* WSi2(110)/single-layer SnSe: ML-r²SCAN+rVV10 with HSE06 band edges (remark: this method failed a lab check) barrier height ΦBn 0.58 eV